A fitted model's guesses for known or invented materials.

Formula	Functional	Remark	Unrelaxed work of separation [J/m²]
crystalline WC/a-HfSiO4 interface, with 2 interfacial O atoms per nm²	ML-r²SCAN	a learned potential made the glass	1.53